These calculated values have been blurred a little, so none is exact

| formula | space group | case | functional | remark | result |
|---|---|---|---|---|---|
| InGaZnO4 | P2/m | N at a site normally held by O with substitutional N on the O site as its nearest neighbour, an ordered alloy | approximate HSE06 | - | fixed-charge binding energy (q = -1) -0.04 eV |
| HfO2 | Pca21 | La on Hf's site next to Mg on Hf's site | approximate HSE06 | the host may rearrange around La_Hf–Mg_Hf(+2); the host may rearrange around La_Hf(+2); the host may rearrange around Mg_Hf(+1) | binding energy (positive if they attract) (Fermi level at the host's own trapped hole's level) 0.54 eV |